{"formula": "Sn5SbIr3Pt5", "sg": "I-4", "xc": "ML-DFT-r2SCAN", "spectral reflectance R(λ) at 450 nm [%]": 49.6}